amorphous Te0.86Sb0.07Ge0.07 by ML-r²SCAN with HSE06's shift (remark: a learned potential made the glass; this method failed a lab check) -> predicted Tauc gap 0.50 eV
GaPt9Bi2 (space group P4/mmm) by ML-r2SCAN -> predicted band gap 0.00 eV